Values estimated by a neural network for materials that may not exist

With ML-DFT (r2SCAN), we obtain for the (110) tetragonal Al2Ru surface [#139] a work function of 4.42 eV.